Formula, Space group, Case, Functional, Remark, Result
YZnO2, "P63/mmc, #194", "V_Zn, in the growth environment that most promotes this defect", ML-r2SCAN with HSE06 band edges, further charges may be stable, formation energy with the Fermi level at midgap 1.18 eV
NaRuSiO5, "C2/c, #15", "Mg_Na, in the growth environment that most promotes this defect", ML-r2SCAN with HSE06 band edges, further charges may be stable, formation energy with the Fermi level at midgap 0.18 eV
Cu2MgSiS4, Pmn21, "Al on Mg's site, in the growth that favours it most", ML-r2SCAN with HSE06 band edges, further charges may be stable, formation energy with the Fermi level at midgap 1.23 eV
Ag2MnSnS4, "I-42m, #121", "Sr_Ag, in the growth environment that most promotes this defect", ML-r2SCAN with HSE06 band edges, further charges may be stable, formation energy with the Fermi level at midgap 1.10 eV
KPtVS4, "P42/mnm, #136", "v_Pt, in the growth environment that most promotes this defect", ML-r2SCAN+rVV10 with HSE06 band edges, further charges may be stable, formation energy with the Fermi level at midgap 1.40 eV
ordered W0.875Mo0.125Se2, "P-6m2, #187", "F_Se, in the growth environment that most promotes this defect", ML-r2SCAN+rVV10 with HSE06 band edges, further charges may be stable, formation energy with the Fermi level at midgap 1.77 eV
Ta2O5, Cm, "Mo on Ta's site, in the growth that favours it most", ML-r2SCAN with HSE06 band edges, further charges may be stable, formation energy with the Fermi level at midgap 0.65 eV
Ac3PdO6, "P-1, #2", Sc_Ac, "an ML model of the study of a defect (r2SCAN, against HSE06's band edges)", further charges may be stable, E_f(defect) at E_F = (E_V + E_C)/2 for the most favorable chemical potentials 1.23 eV
NaInP, C2/m, "P on Na's site, in the growth that favours it most", ML-r2SCAN with HSE06 band edges, further charges may be stable, formation energy with the Fermi level at midgap 1.74 eV
pucherite (BiVO4), -, "Mo_V, in the growth environment that most promotes this defect", ML-r2SCAN with HSE06 band edges, further charges may be stable, formation energy with the Fermi level at midgap -0.93 eV
CdBeTe2, "I-42d, #122", "H_i, in the growth environment that most promotes this defect", ML-r2SCAN+rVV10 with HSE06 band edges, further charges may be stable, formation energy with the Fermi level at midgap 1.75 eV
LaAlO3, "Pnma, #62", "La_i, in the growth environment that most promotes this defect", ML-r2SCAN with HSE06 band edges, further charges may be stable, formation energy with the Fermi level at midgap 7.92 eV